# Predictions of a model fitted to DFT for materials that may not exist (not calculations)

When GdNbNi2Te2Se4 (Cmmm) is calculated with ML-DFT-HSE06, the predicted band gap Eg is 0.00 eV.
We ran ML-DFT-HSE06 on RbAu(OH)4 (Amm2) and found that its predicted band gap Eg is 3.96 eV.
When Ca2MnTe3 (#63) is calculated with ML-DFT-HSE06, the predicted band gap Eg is 2.22 eV.
We ran ML-DFT-HSE06 on SnWO4 (#60) and found that its predicted band gap Eg is 3.02 eV.
We ran ML-GW (G0W0 from r2SCAN) on Ni2P2O7 (#166) and found that its predicted band gap Eg is 5.49 eV.
When YInS3 (#62) is calculated with ML-DFT-HSE06, the predicted band gap Eg is 2.47 eV.
We ran ML-DFT-HSE06 on Hg2CdTe2S (#156) and found that its predicted band gap Eg is 0.14 eV.
We ran ML-DFT-HSE06 on MnNiSn2S2F12 (#13) and found that its predicted band gap Eg is 2.72 eV.
When Mg16Cd7SnO8S16 (#6) is calculated with ML-DD-RSH-CAM with spin-orbit coupling, the predicted band gap Eg is 2.43 eV.
When NaNH2 (#70) is calculated with ML-DFT-HSE06, the predicted band gap Eg is 3.38 eV.
When MgHg2Ba2Te5 (#119) is calculated with ML-HSE06+D3, the predicted band gap Eg is 1.13 eV.
We ran ML-DFT-HSE06 on ReGaGe (#129) and found that its predicted band gap Eg is 0.52 eV.